Rough figures, taken from calculations and perturbed at random

Compound; Symmetry; Case; Method; Remark; Result
w-aluminum nitride; -; oxygen at the nitrogen position neighboring a native nitrogen interstitial; approximate HSE06; O_N–N_i(-2) has rearranged away from the named sites; ε(2-/0) − E_v 3.63 eV
monoclinic zirconium dioxide; -; niobium at the zirconium position neighboring a native oxygen interstitial; approximate HSE06; Nb_Zr–O_i(+1) is lower with its parts further apart; ε(+/2+) − E_v 1.33 eV
monoclinic HfO2; P21/c; Al on Hf's site next to Sn on Hf's site; approximate HSE06; the host may rearrange around Al_Hf–Sn_Hf(+1); ε(0/+) − E_v 0.89 eV
magnesia; Fm3̄m, #225; lithium at the magnesium position neighboring an oxygen-site vacancy; approximate HSE06; -; ε(0/+) − E_v 3.2 eV
molybdenite (molybdenum disulphide); P6₃/mmc, #194; carbon at the sulfur position neighboring phosphorus at the sulfur position; approximate HSE06; "C_S–P_S(-2) has its parts in two layers; C_S–P_S(-3) has its parts in two layers; at or just beyond a band edge in HSE06"; ε(3-/2-) − E_v 1.78 eV
beta-silicon nitride; -; magnesium at the silicon position; approximate HSE06; -; ε(2-/-) − E_v 1.85 eV
alpha-Al2O3; R-3c; Ca on Al's site next to La on Al's site; approximate HSE06; the host may rearrange around Ca_Al–La_Al(+1); ε(+/2+) − E_v 0.36 eV
C; Fd-3m; As on C's site next to interstitial C; approximate HSE06; -; acceptor ionization energy (-/0) 3.91 eV
wurtzite ZnO; P63mc; Ag on Zn's site next to In on Zn's site; approximate HSE06; -; ε(0/+) − E_v 0.26 eV
wurtzite gallium(III) nitride; -; manganese at the gallium position; approximate HSE06; -; ε(+/2+) − E_v 0.38 eV
zinc-blende gallium(III) phosphide; -; silicon at the gallium position neighboring a phosphorus-site vacancy; approximate HSE06; Si_Ga–v_P can rearrange into a lower defect; ε(0/2+) − E_v 1.6 eV
diamond cubic Si; Fd-3m; In on Si's site next to interstitial Co; approximate HSE06; at or just beyond a band edge in HSE06; ε(0/+) − E_v 0.04 eV
h-BN; P63/mmc; Al on B's site next to C on N's site; approximate HSE06; -; ε(0/+) − E_v 0.73 eV
α-beryllia; -; boron at the beryllium position neighboring lithium at the beryllium position; approximate HSE06; -; ε(0/+) − E_v 0.3 eV
HZO; Pc, #7; carbon at the oxygen position neighboring titanium at the hafnium position, modeled as an ordered alloy; approximate HSE06; the host may rearrange around C_O–Ti_Hf(+4); ε(2+/4+) − E_v 2.82 eV
beta-gallium(III) oxide; -; calcium at the gallium position neighboring iron at the gallium position; approximate HSE06; -; ε(0/+) − E_v 1.26 eV